Crystal  Symmetry  Theory  Elastic constant (C33) [GPa]
SrAgSc2Si  Imm2, No. 44  ML-DFT-r2SCAN  94
C2Br3  Cc, No. 9  ML-r²SCAN+rVV10  19
YTiVAu9  P-42m, No. 111  ML-DFT-r2SCAN  179
Rb2Tl3InBr6  C2/m, No. 12  ML-r²SCAN+rVV10  26
BaPt2Al9  P6/mmm, No. 191  ML-DFT-r2SCAN  164
VNbF5  C2/c  ML-r²SCAN+U  126
Ta4AlC2S  P-6m2, No. 187  ML-DFT-r2SCAN  321
Sc3(SeO3)4Br  P6_3mc, No. 186  ML-DFT-r2SCAN  62
NiCr2WO6  C2/c  ML-r²SCAN+U  326
Ca2Ga3  Fdd2, No. 43  ML-DFT-r2SCAN  89
TiRe2O6  P2_1/c, No. 14  ML-DFT-r2SCAN  447
InPdCu4  C2/m, No. 12  ML-DFT-r2SCAN  206
Y8Au2C  C2/m  ML-DFT-r2SCAN  96
Hf8CP3Te4  R-3m, No. 166  ML-DFT-r2SCAN  199
Sr2S4As3  I-4m2, No. 119  ML-DFT-r2SCAN  57
HfPd6Sn  P4/mmm, No. 123  ML-DFT-r2SCAN  244
Sr12Al8O27  P-1, No. 2  ML-r²SCAN+U  195
Ba2IrPdIn4  Amm2, No. 38  ML-DFT-r2SCAN  61
Hf2Ta10Mn7Rh  P4/mmm, No. 123  ML-DFT-r2SCAN  378
β-lithium nitridoborate  -  ML-DFT-r2SCAN  140
Ba2MnGaS5  P1  ML-DFT-r2SCAN  71
Ba42La6HfIr7Pd16Rh8  R3  ML-DFT-r2SCAN  44
La2Ir5Ga4  Fmmm, No. 69  ML-DFT-r2SCAN  267
ZrMn4P2  P4_2/mnm, No. 136  ML-DFT-r2SCAN  218